Estimates for ideal, clean interfaces

Pnma Pt2Ge3(001) on Im-3m Nb(110) was studied in ML-estimated r²SCAN+rVV10, where its ideal work of separation equals 3.55 J/m2.
Within ML-estimated r²SCAN+rVV10, the interface between Ni (001) and WSi2 (101) (remark: this method has passed no lab check, and failed one on pairs that react) is found to have an ideal work of separation of 4.45 J/m2.
Within ML-estimated r²SCAN+rVV10, a film of cubic Cu3Au (110) on tetragonal CoSn2 (110) is found to have an ideal work of separation of 2.31 J/m2.
Within ML-estimated r²SCAN+rVV10, the interface between Bi (0001) and BeO (10−10) (remark: this method failed a lab check: a work of adhesion's change between two substrates) is found to have an ideal work of separation of 0.28 J/m2.
Within ML-estimated r²SCAN+rVV10, Pm-3m ThRh3(111) on I4/mcm Nb5Ge3(110) is found to have an ideal work of separation of 4.17 J/m2.
Within ML-estimated r²SCAN+rVV10, a film of cubic CdF2 (110) on TiO2 (100) (P4_2/mnm) is found to have an ideal work of separation of 0.81 J/m2.
a film of hexagonal Ti2InN (0001) on hexagonal K3Bi (10-10) was studied in ML-estimated r²SCAN+rVV10 (remark: this method failed a lab check: work of separation), where its ideal work of separation equals 1.08 J/m2.
Pm-3m NbRh3(110) on I4/mcm Co2B(101) was studied in ML-estimated r²SCAN+rVV10, where its ideal work of separation equals 4.76 J/m2.
a film of trigonal Ag2F (01-11) on tetragonal Ni3P (101) was studied in ML-estimated r²SCAN+rVV10, where its ideal work of separation equals 1.89 J/m2.
Within ML-estimated r²SCAN+rVV10, a film of trigonal PdTe2 (0001) on monoclinic Ni3Sn4 (20-1) is found to have an ideal work of separation of 1.29 J/m2.
Ti(0001) on NbC(110) (rock salt structure) was studied in ML-estimated r²SCAN+rVV10 (remark: this method has passed no lab check, and failed one on pairs that react), where its ideal work of separation equals 5.48 J/m2.
a film of hexagonal Mg (0001) on rhombohedral Ga2O3 (01-12) was studied in ML-estimated r²SCAN+rVV10 (remark: this method failed a lab check: work of separation), where its ideal work of separation equals 1.76 J/m2.
a film of cubic Co2MnAl (100) on cubic Ta (100) was studied in ML-estimated r²SCAN+rVV10, where its ideal work of separation equals 4.53 J/m2.
Within ML-estimated r²SCAN+rVV10, a film of hexagonal GaS (0001) on cubic CaTe (100) is found to have an ideal work of separation of 0.23 J/m2.
Within ML-estimated r²SCAN+rVV10, a film of tetragonal Ta2Se (001) on tetragonal BaS3 (100) (remark: this method failed a lab check: work of separation) is found to have an ideal work of separation of 0.37 J/m2.
a film of cubic LaRu2 (111) on cubic Al (111) was studied in ML-estimated r²SCAN+rVV10, where its ideal work of separation equals 3.2 J/m2.